Pr2ZnGe6 (space group C2/m) / ML-r²SCAN / G: 46.4 GPa
Lu16Sn15TiO56 (space group Cm) / ML-HSE06 / predicted band-gap energy: 4.55 eV
Ni(001) on CaF2(110) (fluorite structure) / ML-r2SCAN+rVV10 (remark: this method failed a lab check) / work of separation: 0.71 J m⁻²
RbKO (space group Pnma), rubidium-site vacancy / ML-r2SCAN+rVV10 with HSE06 band edges (remark: further charges may be stable) / ε(-/0) − E_v: 0.93 eV
a-B-P-Ti (20 at.% P and 20 at.% Ti, balance B) / ML-r²SCAN (remark: a learned potential made the glass) / mass density ρ_m: 4.35 g cm⁻³
AlPO4 (space group P2/c), Zr on Al's site / an ML model of the study of a defect (r2SCAN+rVV10, against HSE06's band edges, with one trapped carrier's self-interaction removed) (remark: further charges may be stable) / defect formation energy at mid-gap under the most favorable growth conditions: 1.72 eV
TaCr2 on Cd2SeTe(001) / ML-r2SCAN with HSE06 band edges (remark: this method failed a lab check) / Schottky barrier height for electrons: 0.07 eV
GaP0.125As0.875/MgSe0.6875S0.3125 heterojunction on InP(001) / ML-HSE06 + spin-orbit coupling (remark: this method failed a lab check) / band offset VBM(first layer) − VBM(second layer): 2.03 eV
(001) Cs2Na2Zn3F10 surface (space group I4/mmm) / ML-r²SCAN / ionization energy: 5.22 eV
(001) Cu5O2(NbO4)2 surface (space group P-1) / ML-r²SCAN / surface formation energy: 0.62 J m⁻²
Th8Sc4TaN15 (space group P4/mmm) / ML-r²SCAN / intrinsic resistivity at 300 K: 40.2 uOhm cm
CaGaAu (space group Pnma), migration of the gold vacancy, path: the easiest / ML-r2SCAN on a learned potential's paths / E_m: 1.57 eV
WCrO6 (space group P-1) / ML-r2SCAN+U / electronic contribution to the dielectric constant: 5.36
Pm-3m BaNbO3(100)/P4_2/mnm MgSb2O6(101) / ML-r2SCAN+rVV10 (remark: this method failed a lab check) / work of separation: 2.78 J m⁻²
Ag7TaS6 (space group Pc), substitutional zinc on the tantalum site / ML-r2SCAN with HSE06 band edges (remark: further charges may be stable) / ε(0/+) − E_v: 0.28 eV
(116) MnFe3 surface (space group I4/mmm) / ML-r²SCAN / electron work function: 4.41 eV
N10H16B2Cl6P2 (space group Cmc2_1) / ML-HSE06 / predicted band-gap energy: 5.79 eV
amorphous Al58Ti34Si8 oxide / ML-r2SCAN+rVV10 (remark: a learned potential made the glass) / Young's modulus: 138 GPa
Ba3AsBr3 (space group Pm-3m) / ML-r2SCAN+rVV10 / ΔH_f: -2.13 eV/atom
InP/In0.625Al0.1875Ga0.1875As0.1875P0.8125 heterojunction on InP(110) / ML-HSE06 + spin-orbit coupling (remark: this method failed a lab check) / band offset CBM(second layer) − CBM(first layer): 0.09 eV
a-Se0.38Te0.35Sb0.12S0.1Si0.05 / an ML model of a learned potential / ρ_mass: 4.79 g cm⁻³
In0.5Ga0.5As/InAs on In0.55Ga0.45As(001) / ML-HSE06 + spin-orbit coupling (remark: this method failed a lab check) / band offset CBM(second layer) − CBM(first layer): -0.18 eV
Rb4OI2 (space group I4/mmm) / ML-r²SCAN / ε_∞ (r2SCAN): 2.81
Re(0001)/LaPO4(010) (monazite type) / ML-r2SCAN+rVV10 with HSE06 band edges / Schottky barrier height for electrons: 3.40 eV